compound; symmetry; functional; rms Fermi velocity [×10⁵ m/s]
As1 Ba1 Co2 N2; P2_1/m, no. 11; ML-r²SCAN; 2.37
Au4 Be7 In1 La2 Ru2; P2_1/m, no. 11; ML-r²SCAN; 4.42
Hf4 In1 P3; P6_3/mmc, no. 194; ML-r²SCAN; 4.22
Ni5 Pb2 Ta1; I4/mmm, no. 139; ML-r²SCAN; 3.80
Al3 Pd2; P-3m1, no. 164; ML-r²SCAN; 9.6
Co1 Fe2 In3 Mg3; P-62m, no. 189; ML-r²SCAN; 3.85
B3 Mo1 Ni10; Fm-3m, no. 225; ML-r²SCAN; 1.91
BaSrAu2Ga2; P-3m1; ML-r²SCAN; 5.28
Al1 Mn9 Ru3 Ti5; P3m1, no. 156; ML-r²SCAN; 1.24
As1 B1 H3 Ni13; Fmm2, no. 42; ML-r²SCAN; 1.86
Ca3AuGa; Fmmm; ML-r²SCAN; 4.60
Mo2TcC; R-3m; ML-r²SCAN; 5.38
Sr3Mg3Ga2; Cmcm; ML-r²SCAN; 3.67
Au1 Pd4 Pt7; P-3m1, no. 164; ML-r²SCAN; 3.75
As6 Mn23; Fm-3m, no. 225; ML-r²SCAN; 1.50
C3 Mo2 Te3 Ti4; C2/c, no. 15; ML-r²SCAN; 2.93
Ga3 Ge1 Sr2; Fmmm, no. 69; ML-r²SCAN; 4.66
La1 Ni4 Y2 Zn2; P-1, no. 2; ML-r²SCAN; 3.25
Zn3Ga3Si2; P-1; ML-r²SCAN; 10.7
Cu2 Ge1 Sc1 Si1; P4/nmm, no. 129; ML-r²SCAN; 6.89
Pd8Sb2S; C2/m; ML-r²SCAN; 4.69
Mg1 Pd5; Cmmm, no. 65; ML-r²SCAN; 3.61
Ca3Ag5; P-62m; ML-r²SCAN; 7.44
Pd1 Sr2 Zn1; R3m, no. 160; ML-r2SCAN+rVV10; 6.02